* Tm₃ScS₆ (Ia3̄, no. 206), neutral scandium monovacancy (V_Sc), at the Sc-rich extreme: ML-DFT (r2SCAN) E_f 9.66 eV